Rough figures, taken from calculations and perturbed at random

[approximate HSE06] monoclinic HfO2, nearest-neighbour pair of one Nb atom in place of a host Hf atom and one N atom in an interstitial position (remark: Nb_Hf–N_i can rearrange into a lower defect; N_i can rearrange into a lower defect): binding energy (positive if they attract) (Fermi level at the host's own trapped hole's level) = 0 eV